These calculated values have been blurred a little, so none is exact

Within approximate r²SCAN, diffusion of the Sn_Zn-V_Zn complex in zinc blende ZnTe (q=0) is found to have a migration barrier (in all three dimensions) of 1.63 eV.
Within approximate HSE, interstitial antimony diffusion in zinc blende gallium phosphide (q=-1) is found to have a migration barrier (in all three dimensions) of 1.49 eV.
Within approximate r²SCAN, interstitial zinc diffusion in cuprite cuprous oxide (q=+2) (remark: In r2SCAN a form with the displaced host atom further from the guest, or the host further rearranged, lies up to 0.1 eV below the lowest compact form; The lowest form's or the saddle's largest moves, in the smaller cell and then in HSE06, add up to over 0.8 Å, so HSE06's value is less sure) is found to have a migration barrier (in all three dimensions) of 0.28 eV.
Within approximate HSE, Pt migration by the interstitial mechanism in YOF (space group R-3m) (rhombohedral, charge 0) is found to have a migration barrier (within the (0 0 1) plane) of 1.16 eV.
Within approximate r²SCAN, interstitial ruthenium diffusion in 4H-silicon carbide (q=+2) is found to have a migration barrier (within the (0 0 1) plane) of 3.6 eV.
Ti migration by the interstitial mechanism in BeO (space group P63mc) (wurtzite, charge +2, unpaired electrons: 2) was studied in approximate r²SCAN, where its migration barrier (within the (0 0 1) plane) equals 1.36 eV.
Interstitial vanadium diffusion in wurtzite aluminum nitride (q=+2, unpaired electrons: 3) was studied in approximate HSE (remark: r2SCAN's barrier changed by +0.47 eV from the smaller supercell to the larger, so it may not be converged in the cell's size), where its migration barrier (within the (0 0 1) plane) equals 2.4 eV.
Interstitial manganese diffusion in orthorhombic disilicon dinitride oxide (q=0, unpaired electrons: 3) was studied in approximate HSE (remark: In HSE06 the form with 5 unpaired electrons is 0.12 eV lower, and its own barrier is 0.47 eV), where its migration barrier (along [0 0 1]) equals 0.16 eV.
Interstitial arsenic diffusion in corundum alumina (q=+5) was studied in approximate r²SCAN (remark: r2SCAN's barrier changed by +0.56 eV from the smaller supercell to the larger, so it may not be converged in the cell's size), where its migration barrier (in all three dimensions) equals 3.85 eV.
Within approximate r²SCAN, interstitial antimony diffusion in rhombohedral lanthanum aluminate (q=+3) is found to have a migration barrier (in all three dimensions) of 2.21 eV.
Within approximate r²SCAN, Ta migration by the interstitial mechanism in SnO2 (space group P42/mnm) (rutile, charge +3) (remark: At the lowest form or the saddle a carrier is only weakly bound, and spreads over much of the supercell) is found to have a migration barrier (within the (0 0 1) plane) of 1.94 eV.
Within approximate r²SCAN, diffusion of the Mg_In-V_In complex in zinc blende indium phosphide (q=-4) (remark: The guest and the vacancy have formal charges of one sign, so they may repel, and be kept together only by the definition; In r2SCAN a form with the empty site further from the guest, or the host further rearranged, lies up to 0.2 eV below the lowest compact form) is found to have a migration barrier (in all three dimensions) of 1.4 eV.
K migration by the interstitial mechanism in ZnO (space group P63mc) (wurtzite, charge +1) was studied in approximate HSE, where its migration barrier (within the (0 0 1) plane) equals 0.04 eV.
Diffusion of the B_Si-V_Si complex in diamond-cubic silicon (q=0, unpaired electrons: 1) was studied in approximate r²SCAN, where its migration barrier (in all three dimensions) equals 2.19 eV.
Interstitial zirconium diffusion in rhombohedral lithium tantalate (q=+4) was studied in approximate HSE (remark: The r2SCAN search in the smaller supercell gave a path whose top lies 0.2 eV above this path's highest saddle in that same cell; In r2SCAN the search met a form with two or more host atoms on other elements' sites, 1.7 eV under the path's top), where its migration barrier (in all three dimensions) equals 4.33 eV.
Interstitial ruthenium diffusion in monoclinic hafnium oxide (q=+1, unpaired electrons: 1) was studied in approximate r²SCAN, where its migration barrier (within the (1 0 0) plane) equals 2.93 eV.
Ni migration by the vacancy mechanism in Ti (space group P63/mmc) (hcp, on Ti's site, paired with a vacancy of Ti) was studied in approximate r²SCAN, where its migration barrier (within the (0 0 1) plane) equals 0.72 eV.
Within approximate r²SCAN, Au migration by the interstitial mechanism in In2O3 (space group Ia-3) (bixbyite, charge +1) is found to have a migration barrier (in all three dimensions) of 0.63 eV.
Within approximate r²SCAN, diffusion of the Mn_Ti-V_Ti complex in rock salt titanium nitride is found to have a migration barrier (in all three dimensions) of 3.79 eV.
P migration by the interstitial mechanism in TiO2 (space group I41/amd) (anatase, charge +5) was studied in approximate HSE, where its migration barrier (in all three dimensions) equals 2.29 eV.
Diffusion of the Cd_Mg-V_Mg complex in rock salt magnesium oxide (q=-2) was studied in approximate r²SCAN, where its migration barrier (in all three dimensions) equals 1.76 eV.